{"formula": "Sr6CuPd2", "sg": "R-3m", "xc": "ML-vdW-DF-cx", "estimated band gap [eV]": 0.00}
{"formula": "monolayer α-In2Se3 (octahedral In down) on Ir(111)", "xc": "ML-r²SCAN+rVV10 with HSE06 band edges", "remark": "this method failed a lab check", "electron barrier [eV]": -0.28}
{"formula": "ZnS1−xSex (x = 0.75)/In0.3125Ga0.6875As0.125P0.8125Sb0.0625 heterojunction, strained to ZnTe (001)", "xc": "ML-HSE06 with spin–orbit coupling", "remark": "this method failed a lab check", "hole barrier from the first layer into the second [eV]": -0.69}
{"formula": "YPd2Al2", "sg": "I4/mmm", "case": "neutral V_{Y} center, μ_Y at the Y-rich limit", "xc": "ML-DFT (r2SCAN)", "formation energy [eV]": 3.78}
{"formula": "Sc4CBi2", "sg": "I4/mmm", "xc": "ML-hybrid DFT (HSE06)", "estimated band gap [eV]": 0.00}
{"formula": "europium(II) tetraborate", "sg": "Pmn2_1", "xc": "ML-HSE06 with spin-orbit coupling where it matters, over all directions", "electron effective mass [electron masses]": 1.04}
{"formula": "Co(0001)/KTaO3(110) (cubic perovskite type) interface", "xc": "ML-r²SCAN+rVV10", "remark": "this method failed a lab check", "work of separation [J/m²]": 1.15}
{"formula": "La3Ru in contact with a-HfSiO4", "xc": "ML-DFT (r2SCAN)", "remark": "a learned potential made the glass; this method failed a lab check", "effective work function [eV]": 3.70}